Surrogate-model predictions

Pm-3m PrMg(110) on Pnma LaScO3(001)
functional: ML-r²SCAN+rVV10
remark: this method failed a lab check: work of separation
separation work: 1.78 J/m²